# Machine-learning estimates (not first-principles results)

We ran ML-r2SCAN+D3 on glassy Ge₁₆Ga₂₄Se₂Te₅₈ (remark: a learned potential made the glass) and found that its estimated electronic band gap ignoring tail states is 1.2 eV.
When glassy Al₀.₅₉Mg₀.₄₁O₀.₈₀₃N₀.₃₂₈ is calculated with ML-r²SCAN (remark: a learned potential made the glass), the estimated energy gap including band tails is 2.7 eV.